According to ML-DFT-r2SCAN, V6SiN (space group Pm-3) has a stiffness matrix element C11 of 415 GPa. At the ML-DFT-r2SCAN level, tetragonal Ca2Pd7ZnP3 (space group I-4m2) shows a stiffness matrix element C11 of 189 GPa.